# Predictions of a model fitted to DFT

Within ML-r2SCAN meta-GGA, CaSc5HgS7 (P-3m1) is found to have an E_coh per atom of 5.16 eV/atom.

SrNiAs (P63/mmc) was studied in ML-r2SCAN meta-GGA, where its E_coh per atom equals 3.97 eV/atom.

La3Zr2 (P4/mbm) was studied in ML-r2SCAN meta-GGA, where its E_coh per atom equals 4.50 eV/atom.

Within ML-r2SCAN meta-GGA, In5Ga7 (P1) is found to have an E_coh per atom of 2.59 eV/atom.